# Neural-network predictions for possibly hypothetical materials (not simulated directly)

1. CaGeF₆ (R-3), Sc_Ca: an ML model of the study of a defect (r2SCAN+rVV10, against HSE06's band edges, with one trapped carrier's self-interaction removed) (remark: further charges may be stable) formation energy of the defect with the Fermi level at mid-gap, under growth conditions that favour it -0.64 eV
2. Al₇Ba₄RbTeO₁₉ (P-1): ML-r2SCAN electron effective mass m* 2.06 m0
3. AgGaSe2 (I-42d), Mg on Ga's site, in the growth that favours it most: ML-r2SCAN+rVV10 with HSE06 band edges (remark: further charges may be stable) formation energy for E_F in the middle of the band gap 0.31 eV
4. amorphous SiO₂/HfO₂ stack with an oxide layer whose cations are 75% uranium and 25% sodium: ML-r2SCAN (remark: a learned potential made the glass; this method failed a lab check; the HfO2 is largely crystalline) V_th shift -0.522 V